Estimates, from a fitted model

The ML-estimated volume per atom of intermetallic Mn3Ni0.94Rh0.06 is 13.1 Å³ (room temperature).
In intermetallic ZrCd2, ML-estimated mean atomic volume is 21.0 Å³.
Chapter 3 focuses on YbZn1.9Be0.1Sb2, with an ML-estimated volume per atom of 25 Å³ per atom.
Students should remember that intermetallic Sn0.94Al0.06 has an ML-estimated volume per atom of 28.4 Å³.
Na2NiP2; ML-estimated mean atomic volume; 19.66 Å³
Recall that the ML-estimated atomic volume of Eu6S4ClP3 is 25 Å³/atom.
In contrast, I4/mmm LiLa4CoO8 has an ML-estimated average volume per atom of 13.3 Å³.
The ML-estimated volume per atom of Sr2CoVO6 (strontium cobalt vanadium oxide) (room temperature) is 12.02 Å³.
intermetallic KNi2 has an ML-estimated volume per atom of 17.9 Å³.
It is known that Ca2TeCl2O3 has an ML-estimated mean atomic volume of 19.90 Å³.